ML estimates for known or invented materials

- Tl (0001) coating on Ti-ended Ti₂AlN (0001) (211 MAX type): ML-r²SCAN+rVV10 (remark: this method failed a lab check) work of separation 2.44 J/m²
- TiAl (101) coating on RhSi (001) (FeSi type): ML-r²SCAN+rVV10 (remark: this method failed a lab check) work of separation 3.42 J/m²